BaZnGaF7 (P21/c), interstitial H, in the growth that favours it most
functional: ML-r²SCAN with HSE06 band edges
remark: further charges may be stable
formation energy E_f of the defect with charge +1 for a Fermi level at the top of the valence band: -3.15 eV

BeSe (beryllium selenide) (Fm-3m, #225), substitutional Mg impurity at the Be site (Mg_Be), at the defect's most favorable μ limit
functional: ML-r²SCAN with HSE06 band edges
remark: further charges may be stable
formation energy E_f of the defect with charge +1 for a Fermi level at the top of the valence band: 0.50 eV

Sr2B2O5 (distrontium diborate) (Ima2, #46), substitutional Si impurity at the B site (Si_B), at the defect's most favorable μ limit
functional: ML-r²SCAN with HSE06 band edges
remark: further charges may be stable
formation energy E_f of the defect with charge +1 for a Fermi level at the top of the valence band: -1.55 eV

BaCuSF (barium copper sulfide fluoride) (P4/nmm, #129), substitutional Cr impurity at the Cu site (Cr_Cu), at the defect's most favorable μ limit
functional: ML-r²SCAN with HSE06 band edges
remark: further charges may be stable
formation energy E_f of the defect with charge +1 for a Fermi level at the top of the valence band: 0.63 eV

HfMo2O8 (hafnium molybdate) (C2/c, #15), H in an interstitial position (H_i), at the defect's most favorable μ limit
functional: ML-r²SCAN with HSE06 band edges
remark: further charges may be stable
formation energy E_f of the defect with charge +1 for a Fermi level at the top of the valence band: -2.31 eV

CuNbO3 (C2/m, #12), substitutional W impurity at the Nb site (W_Nb), at the defect's most favorable μ limit
functional: ML-r²SCAN with HSE06 band edges
remark: further charges may be stable
formation energy E_f of the defect with charge +1 for a Fermi level at the top of the valence band: -0.97 eV

La3FeSe6 (Cmc21, #36), La-on-Fe antisite defect (La_Fe), at the defect's most favorable μ limit
functional: ML-r²SCAN with HSE06 band edges
remark: further charges may be stable
formation energy E_f of the defect with charge +1 for a Fermi level at the top of the valence band: 1.17 eV

CsTa3O6(SeO3)2 (P-3m1), F on O's site, in the growth that favours it most
functional: ML-r²SCAN with HSE06 band edges
remark: further charges may be stable
formation energy E_f of the defect with charge +1 for a Fermi level at the top of the valence band: -2.44 eV

K2TeO3 (potassium tellurate(IV)) (P-3, #147), H in an interstitial position (H_i), at the defect's most favorable μ limit
functional: ML-r²SCAN with HSE06 band edges
remark: further charges may be stable
formation energy E_f of the defect with charge +1 for a Fermi level at the top of the valence band: -1.47 eV

CdSe (cadmium(II) selenide) (P63mc, #186), substitutional In impurity at the Cd site (In_Cd), at the defect's most favorable μ limit
functional: ML-r²SCAN+rVV10 with HSE06 band edges
remark: further charges may be stable
formation energy E_f of the defect with charge +1 for a Fermi level at the top of the valence band: -1.28 eV

BaZrO3 (Pm-3m), Cl on O's site, in the growth that favours it most
functional: ML-r²SCAN with HSE06 band edges
remark: further charges may be stable
formation energy E_f of the defect with charge +1 for a Fermi level at the top of the valence band: -1.36 eV

GeSe2 (germanium(IV) selenide) (I-42d, #122), substitutional Al impurity at the Ge site (Al_Ge), at the defect's most favorable μ limit
functional: ML-r²SCAN+rVV10 with HSE06 band edges
remark: further charges may be stable
formation energy E_f of the defect with charge +1 for a Fermi level at the top of the valence band: 0.94 eV

CsTh2P3 (P-3m1, #164), vacancy on the P sublattice (V_P), at the defect's most favorable μ limit
functional: ML-r²SCAN+rVV10 with HSE06 band edges
remark: further charges may be stable
formation energy E_f of the defect with charge +1 for a Fermi level at the top of the valence band: -0.26 eV

CsBaAs (Pnma), interstitial H, in the growth that favours it most
functional: ML-r²SCAN with HSE06 band edges
remark: further charges may be stable
formation energy E_f of the defect with charge +1 for a Fermi level at the top of the valence band: 0.16 eV

ordered Sb2Se1.5S1.5 (Pmc21, #26), substitutional Zn impurity at the Sb site (Zn_Sb), at the defect's most favorable μ limit
functional: ML-r²SCAN+rVV10 with HSE06 band edges
remark: further charges may be stable
formation energy E_f of the defect with charge +1 for a Fermi level at the top of the valence band: 0.80 eV

Sr2Sc2Se5 (Ima2, #46), substitutional Nd impurity at the Sr site (Nd_Sr), at the defect's most favorable μ limit
functional: ML-r²SCAN with HSE06 band edges
remark: further charges may be stable
formation energy E_f of the defect with charge +1 for a Fermi level at the top of the valence band: -1.41 eV